Surrogate-model predictions

With ML-predicted HSE06, we obtain for the nearest-neighbour configuration of the Fe_Hf substitutional defect and a single C atom replacing O in monoclinic HfO2 an energy gain upon C_O(-2) + Fe_Hf(-2) → C_O–Fe_Hf(-4) of -1.16 eV.
Calculations on the Sn_Al substitutional defect and substitutional Zn on the Al site on neighbouring sites in sapphire (Al2O3) with estimated HSE06 (remark: shallow levels aren't counted) yield a E(+2/+1) − E_VBM of 0.15 eV.